Properties predicted by machine learning.

Calculations on NbCsS5 (P2_1/c) with ML-r2SCANh yield a static k value of 8.3.
With ML-r2SCANh, we obtain for Sm2ZnO4 (Fd-3m) a static k value of 18.5.
Calculations on BiAgS2 (Fd-3m) with ML-HSEsol yield a static k value of 82.
With ML-DFT (r2SCAN), we obtain for ordered Ba0.5Sr0.5Nb2O6 (C2/c) a static k value of 37.9.